Neural-network predictions for materials that may not exist (not first-principles results).

formula  method  remark  work per unit area to separate the interface into two free surfaces [J m⁻²]
LaCuO2(01-12)/VIn2(10-11) [P6/mmm] stack  ML-r2SCAN+rVV10  this method failed a lab check  1.04